formula	theory	remark	electron barrier [eV]
TaB2(10-11) (P6/mmm)/BaZnF4(010) (Cmc2_1) interface	ML-r2SCAN+rVV10 with HSE06 band edges	this method failed a lab check	1.46
LuMg(110) (Pm-3m)/Ba2ZnN2(110) (I4/mmm) interface	ML-r2SCAN+rVV10 with HSE06 band edges	this method failed a lab check	-0.13
Pt(100) (Fm-3m)/AgI(110) (F-43m) interface	ML-r2SCAN+rVV10 with HSE06 band edges	this method failed a lab check	1.01
Fm-3m ZrN(100) on Pm-3m RbCaF3(100)	ML-r2SCAN+rVV10 with HSE06 band edges	this method failed a lab check	0.66
NiTe2(0001) (P-3m1)/B(10-11) (R-3m) interface	ML-r2SCAN+rVV10 with HSE06 band edges	this method failed a lab check	1.59
Hf3Te2(001) (I4/mmm)/SiC(100) (F-43m) interface	ML-r2SCAN+rVV10 with HSE06 band edges	this method failed a lab check	0.36
Fm-3m Ag(111) on P63/mmc CaIn2P2(0001)	ML-r2SCAN+rVV10 with HSE06 band edges	this method failed a lab check	1.20
YMg(100) (Pm-3m)/NaCl(100) (Fm-3m) interface, fit 2	ML-r2SCAN+rVV10 with HSE06 band edges	this method failed a lab check	0.85
TiSi2(001) (Fddd)/V2O5(001) (P2_1/m) interface	ML-r2SCAN+rVV10 with HSE06 band edges	this method failed a lab check	0.28
Co2FeAl(110) (Fm-3m)/WSe2(0001) (P6_3/mmc) interface	ML-r2SCAN+rVV10 with HSE06 band edges	this method failed a lab check	0.61
ScGe(010) (Cmcm)/AlNbO4(001) (C2/m) interface	ML-r2SCAN+rVV10 with HSE06 band edges	this method failed a lab check	0.31
Ru4Si3(010) (Pnma)/InP(110) (F-43m) interface	ML-r2SCAN+rVV10 with HSE06 band edges	this method failed a lab check	0.22
VRh3(100) (Pm-3m)/CdSnAs2(100) (I-42d) interface	ML-r2SCAN+rVV10 with HSE06 band edges	this method failed a lab check	-0.16
Fm-3m ZrB12(100) on I-42d MgGeP2(100)	ML-r2SCAN+rVV10 with HSE06 band edges	this method failed a lab check	1.20
Mo2GaC(0001) (P6_3/mmc)/SrIn2P2(0001) (P6_3/mmc) interface	ML-r2SCAN+rVV10 with HSE06 band edges	this method failed a lab check	0.91
Zr(0001) (P6_3/mmc)/CoO(100) (Fm-3m) interface	ML-r2SCAN+rVV10 with HSE06 band edges	this method failed a lab check	1.87